Surrogate-model predictions

{"compound": "Pm-3m TmTl(110) on Fm-3m HfB12(110)", "method": "surrogate r2SCAN+rVV10", "work of separation per unit area [J m⁻²]": 3.4}
{"compound": "Sm(0001) on top of Pm(0001)", "method": "surrogate r2SCAN+rVV10", "work of separation per unit area [J m⁻²]": 2.1}
{"compound": "SnS(100) on top of ZnF2(110)", "method": "surrogate r2SCAN+rVV10", "work of separation per unit area [J m⁻²]": 0.4}
{"compound": "Pm-3m NbRh3(100) on P63/mmc ZrNi3(0001)", "method": "surrogate r2SCAN+rVV10", "work of separation per unit area [J m⁻²]": 4.6}
{"compound": "TiSi2(001) [Fddd] on top of Pd(111)", "method": "surrogate r2SCAN+rVV10", "work of separation per unit area [J m⁻²]": 4.9}
{"compound": "Pm-3n Mo3Si(100) on P4/nmm TaMoN(001)", "method": "surrogate r2SCAN+rVV10", "work of separation per unit area [J m⁻²]": 2.3}
{"compound": "Si2N2O(100) on top of rhombohedral Al2O3(0001)", "method": "surrogate r2SCAN+rVV10", "work of separation per unit area [J m⁻²]": 1.2}
{"compound": "P-3m1 SiTe2(10-10) on P-62m TaN(10-10)", "method": "surrogate r2SCAN+rVV10", "work of separation per unit area [J m⁻²]": 2.3}
{"compound": "NbC(100) on top of SrMg2Bi2(0001)", "method": "surrogate r2SCAN+rVV10", "remark": "this method failed a lab check: work of separation", "work of separation per unit area [J m⁻²]": 0.9}
{"compound": "La3TaO7(001) on top of ZnGeP2(110)", "method": "surrogate r2SCAN+rVV10", "work of separation per unit area [J m⁻²]": 1.3}
{"compound": "Pm-3m ThRh3(100) on P21/c NdSe2(100)", "method": "surrogate r2SCAN+rVV10", "remark": "this method failed a lab check: work of separation", "work of separation per unit area [J m⁻²]": 2.9}
{"compound": "Al(111) on top of Si(111)", "method": "surrogate r2SCAN+rVV10", "remark": "this method failed a lab check: work of separation", "work of separation per unit area [J m⁻²]": 2.1}